Be4SiC3 [I-4m2] by ML-r²SCAN -> average electron effective mass 0.3 m_e
ordered MgSe₀.₇₅S₀.₂₅ [P1̄], magnesium diffusing interstitially, ion charge: 2, path: the easiest by ML-HSE06 on a learned potential's paths -> barrier height for migration 0.6 eV
Fe4GeSi [P3m1] by ML-r²SCAN -> bulk elastic modulus 157 GPa
Tc₂Si [Pnma], (001)-oriented surface by ML-LDA -> WF 4.8 eV
tetragonal MnF₂ (101) on top of 4H SiC (112̄0) by ML-r2SCAN+rVV10 with HSE06 band edges -> Ev(MnF₂) - Ev(SiC) -1.3 eV
CaMn₃N₆ [C2/m], (101̄)-oriented surface by ML-r2SCAN+rVV10 -> WF 4.6 eV
Mg₃MoN₄ [C2/c] by ML-r²SCAN -> static dielectric constant ε0 16
amorphous SiO2/HfO2 with an oxide layer of Tb by ML-r²SCAN (remark: a learned potential made the glass; this method failed a lab check; the HfO2 is largely crystalline) -> gate threshold voltage shift -0.41 V
amorphous 81.7SiO₂·18.3Ta₂O₅ by ML-r²SCAN (remark: a learned potential made the glass) -> estimated bandgap with tail states 4.2 eV
PaSbO5 [Cmce], Pa migration by the vacancy mechanism, charge: 2, path: the easiest by ML-r2SCAN on a learned potential's paths -> barrier height for migration 3.0 eV
a-In₂₆Ge₁₈Te₁₇Se₃₉ by ML-r²SCAN (remark: a learned potential made the glass) -> total dielectric constant (electronic + ionic) 21
Mg₂RuAg [P4/mmm], (110)-oriented surface by ML-RPBE -> ΔE_Cl (RPBE) -1.6 eV